Estimated by a model fitted to DFT

YCu$_5$(0001)/ThN(100) stack / estimated r²SCAN+rVV10 / work of separation W$_{sep}$: 2.15 J m⁻²
K$_2$Te(110)/Sr$_2$NBr(10-14) stack / estimated r²SCAN+rVV10 / work of separation W$_{sep}$: 0.37 J m⁻²
I4/mcm Fe2B(101) on Fm-3m PaAs(100) / estimated r²SCAN+rVV10 / work of separation W$_{sep}$: 3.45 J m⁻²
Immm Na2PtO2(010) on P42/mnm ZnF2(100) / estimated r²SCAN+rVV10 / work of separation W$_{sep}$: 1.09 J m⁻²
V$_3$B$_2$(100)/GaP(110) stack / estimated r²SCAN+rVV10 (remark: this method failed a lab check: work of separation) / work of separation W$_{sep}$: 3.06 J m⁻²
TiSe(10-10)/YMg(100) stack / estimated r²SCAN+rVV10 / work of separation W$_{sep}$: 1.79 J m⁻²
Pm-3m YbIn(110) on Im-3m Ta(100) / estimated r²SCAN+rVV10 / work of separation W$_{sep}$: 2.7 J m⁻²
TlI(010)/BiO$_2$(11-1) stack / estimated r²SCAN+rVV10 / work of separation W$_{sep}$: 0.46 J m⁻²
Zr(0001) on Sr-ended SrZrO3(010) (orthorhombic perovskite structure) / estimated r²SCAN+rVV10 (remark: this method failed a lab check: a work of adhesion's change between two substrates) / work of separation W$_{sep}$: 1.66 J m⁻²
PtAl(100)/TiAl(101) stack / estimated r²SCAN+rVV10 / work of separation W$_{sep}$: 3.45 J m⁻²
Mo$_2$B(001)/Al(100) stack / estimated r²SCAN+rVV10 / work of separation W$_{sep}$: 4.47 J m⁻²
Al$_3$Sc(111) coating on BaO-terminated BaSnO$_3$(001) (cubic perovskite type) / estimated r²SCAN+rVV10 (remark: this method failed a lab check: a work of adhesion's change between two substrates) / work of separation W$_{sep}$: 0.92 J m⁻²
V$_3$Sn(100)/RuGe(100) stack / estimated r²SCAN+rVV10 (remark: this method failed a lab check: work of separation) / work of separation W$_{sep}$: 4.59 J m⁻²
HfS$_3$(001)/SnO$_2$(101) stack / estimated r²SCAN+rVV10 / work of separation W$_{sep}$: 0.31 J m⁻²
P4/mmm CoPt(100) on R-3m BaGeF6(01-12) / estimated r²SCAN+rVV10 (remark: this method failed a lab check: work of separation) / work of separation W$_{sep}$: 0.58 J m⁻²
Li(100)/polar orthorhombic ZrO$_2$(110) stack / estimated r²SCAN+rVV10 (remark: this method failed a lab check: work of separation) / work of separation W$_{sep}$: 1.61 J m⁻²